delafossite PtCoO2 (01-12) on rhombohedral La2GeI2 (0001) by ML-r2SCAN+rVV10 with HSE06 band edges (remark: this method failed a lab check) → Schottky barrier height for electrons 0.13 eV
orthorhombic ScSi (010) on monoclinic SrNb2O6 (101) by ML-r2SCAN+rVV10 with HSE06 band edges (remark: this method failed a lab check) → Schottky barrier height for electrons 0.24 eV